Estimates, from a fitted model

ML-estimated lattice constant c [Angstrom]:
YAl1.63Au0.37 (P63/mmc, #194) is 8.27
B1.95La0.94Ru3Si0.05 (P6/mmm) is 3.187
MgHfCd2Sb2 (I-42d, #122) is 8.23
SrAs (P-62m, #189) is 5.95
Na2Eu1.45Ta3S8.5O1.5 (I4/mmm, #139) is 16.61
Y2NiGa4Ge2 (I4/mmm, #139) is 14.95
NaCo2F5 (P42/nbc, #133) is 8.55
Sb3Ru5 (P63/mcm, #193) is 5.10
NaTiCoO4 (P4/nmm, #129) is 8.42
Hf5CuGa3 (P63/mcm, #193) is 5.003
Mg3LaSb3 (P63/mmc, #194) is 13.84
Pr3Co29Ge4B10 (P4/nmm, #129) is 7.52
K2LiBH6 (R-3m, #166) is 10.77
SrTb2PtO5 (P4/mbm, #127) is 5.71
TmAl2Ru5 (I4/mmm) is 7.89
BiTe0.7Se0.3 (P-3m1) is 24.39